A fitted model's guesses for materials that may not exist (not calculations).

When Ba4Cr2Fe2Mo4WO24 in P3m1 is calculated with ML-r2SCAN+U shifted to the HSE06 gap, the energy at which direct absorption first reaches 1 per micrometre is 1.87 eV.